Approximate values: calculated results with some random noise added.

Entry for triclinic Mg2V2O7(001) on a hexagonal MoS2(0001) substrate: approximate r2SCAN+rVV10 with HSE06 band edges valence band lineup (Mg2V2O7 measured from MoS2) = -2.65 eV.
For Pnnm RuAs2(101) on I4/mmm BaO2(001), the valence band lineup (RuAs2 measured from BaO2) at the approximate r2SCAN+rVV10 with HSE06 band edges level of theory is 1.45 eV.
Result for trigonal CaSb2O6(10-12) on a cubic C(100) substrate, approximate r2SCAN+rVV10 with HSE06 band edges level, valence band lineup (CaSb2O6 measured from C): about -2.12 eV.
The approximate r2SCAN+rVV10 with HSE06 band edges result for the valence band lineup (AlSb measured from Bi4Te3) of cubic AlSb(111)B on a rhombohedral Bi4Te3(10-14) substrate is -0.43 eV.
The approximate r2SCAN+rVV10 with HSE06 band edges valence band lineup (MgB7 measured from YPO4) for orthorhombic MgB7(011) on a tetragonal YPO4(100) substrate is 3.73 eV.
